Machine-learning estimates, not calculations

interface between Ba(110) and C-terminated W₂C(110) by ML-r²SCAN+rVV10 (remark: this method has passed no lab check, and failed one on pairs that react) => ideal work of separation (W_sep) 2.22 J/m²
Cmmm Nb5B6(010) on Pm-3m ScRh3(110) by ML-r²SCAN+rVV10 => separation work 5.11 J/m²
P63/mmc NiSb(10-11) on Pbca PdSe2(001) by ML-r²SCAN+rVV10 (remark: this method failed a lab check: work of separation) => separation work 1.22 J/m²
TiO₂(101) (I4₁/amd) covered by PbTi₃O₇(100) by ML-r²SCAN+rVV10 => separation work 0.95 J/m²